Estimates from a network trained on simulations for possibly hypothetical materials (not simulated directly).

ML-r2SCAN with HSE06 band edges predicts that B on the Ge site (B_Ge) in cubic Ge3N4 (Fd-3m, cubic) (remark: further charges may be stable) has an ε(0/-) − E_v of 0.52 eV. ML-r2SCAN+rVV10 predicts that orthorhombic Sr2Ta2O7 (Cmc21, orthorhombic) has an electron effective mass m* of 0.95 m_0. ML-r2SCAN predicts that monoclinic KNa3Ca2Si2Te8 (P2, monoclinic) (temperature: 300) has a directionally averaged lattice thermal conductivity κ_l at 300 K for a monoisotopic composition (Peierls–Boltzmann equation, r2SCAN) of 0.37 W/(m K). ML-HSE06 predicts that C on the P site (C_P) in trigonal KNaZn2P2 (P-3m1, trigonal) (remark: further charges may be stable) has an ε(0/-) − E_v of 0.29 eV. ML-r2SCAN gives monoclinic Ca3Ga2O6 (C2/c, monoclinic) an estimated energy gap of 3.55 eV. ML-r2SCAN+rVV10 predicts that amorphous boron hafnium oxynitride (Hf/(B+Hf) = 0.26, N/(N+O) = 0.17) (remark: a learned potential made the glass) has a formation energy per atom (E_form) of -2.54 eV per atom. ML-r2SCAN gives monoclinic Sn3B2Ru (C2/m, monoclinic) a ΔE_f of 0.02 eV per atom. an ML model of a dielectric-dependent hybrid + SOC gives the interface of Sr0.5Ca0.5Zr0.25Ti0.75O3 with KTaO3 (substrate: SrZr0.5Sn0.5O3(001)) (remark: this method failed a lab check) a VBO (Sr0.5Ca0.5Zr0.25Ti0.75O3 − KTaO3) of 0.08 eV. ML-r2SCAN+rVV10 gives hexagonal H24C19N4O9 (P-62c, hexagonal) (remark: without LO-TO splitting) a highest phonon wavenumber at q = 0 (without LO–TO splitting) of 3535 cm^-1. ML-r2SCAN gives triclinic La2GeS (P1, triclinic) a rigidity modulus of 34.3 GPa. ML-r2SCAN+rVV10 predicts that triclinic C4H6Li2O6 (P-1, triclinic) has an electron effective mass m* of 5.6 m_0. ML-r2SCAN gives the cubic In8As7N(110) surface (F-43m, cubic) an E_surf of 0.54 J m-2. ML-r2SCAN, quasi-harmonic to first order gives Zn2Pd3O8 (C2/m) a direction-averaged linear expansion coefficient α_L(300 K) computed with the r2SCAN functional of 6.2 ppm/°C. ML-r2SCAN+rVV10 gives tetragonal AgRh2Te6 (P4/mmm, tetragonal) an estimated energy gap of 0.00 eV. ML-r2SCAN predicts that cubic NbTc2Sb (Fm-3m, cubic) has a ΔE_f of -0.21 eV per atom. ML-r2SCAN gives cubic RbSrAsO3 (P213, cubic) an effective mass (holes) of 10.3 m_0. an ML model of a dielectric-dependent hybrid + SOC predicts that the interface of NaTa0.25Nb0.75O3 with LaGaO3 (substrate: SrTiO3(001)) (remark: this method failed a lab check) has a VBO (NaTa0.25Nb0.75O3 − LaGaO3) of -0.01 eV. ML-r2SCAN predicts that the monoclinic V2W7N10(111) surface (C2/m, monoclinic) has a ΔE_CO* (r2SCAN) of -2.14 eV. ML-r2SCAN predicts that a-Zn–Hf–Ga–O (25.1 at.% Zn, 9.1 at.% Hf, 9.1 at.% Ga and 56.8 at.% O) (remark: a learned potential made the glass) has a low-frequency dielectric constant of 14.3. ML-r2SCAN gives Gd(SO4)(OH) (P21/c) an electron effective mass m* of 33 m_0. ML-HSE06 predicts that the tysonite-type BiF3(10-10) surface (from the bulk band edges) has an ionization potential (IP) of 8.53 eV. ML-PBEsol + SOC predicts that monoclinic MgSnSb (Cm, monoclinic) has a ρ(300 K) of 70 μΩ-cm. ML-r2SCAN gives the (001) surface of TbBi2O4Cl (P4/mmm) (from the bulk band edges) (remark: 4f levels left out) an ionization potential (IP) of 6.99 eV. ML-HSE06 predicts that Cs3Rb(TeO3)2 (P-3m1) has an estimated energy gap of 4.69 eV. ML-r2SCAN predicts that monoclinic Fe3RhAs4 (Pm, monoclinic) has a plasma frequency of 1.78 eV. ML-r2SCAN+rVV10 gives a-H0.44Ti0.28N0.21Cu0.07 (mass density 1.978 g cm⁻³) (remark: a learned potential made the glass) a formation energy per atom (E_form) of -0.80 eV per atom. an ML model of the study of adsorption in HSE06 (starting from r2SCAN's structures) gives the tetragonal Th4AgHg(001) surface (I422, tetragonal) an E_ads(O) from HSE06 of -2.88 eV. ML-r2SCAN predicts that tetragonal Ba3Fe6Si2GeP3 (I4mm, tetragonal) has an estimated energy gap of 0.00 eV. ML-r2SCAN with HSE06 band edges gives Ni on the Ga site (Ni_Ga) in hexagonal GaAs (P63mc, hexagonal) (in the growth that favours it most) (remark: further charges may be stable) an E_form (E_F at midgap) of 1.00 eV. ML-r2SCAN+rVV10 with HSE06 band edges gives F-43m BeTe(110) on P42/mnm ZnH2(100) a VBO (BeTe − ZnH2) of 1.69 eV. ML-r2SCAN predicts that PdBi2 deposited on GaN(000-1) has an areal energy density of the interface of 1.64 J m-2. ML-r2SCAN+rVV10 gives orthorhombic Ca3GeSe2O2 (Cmc21, orthorhombic) a rigidity modulus of 30.2 GPa.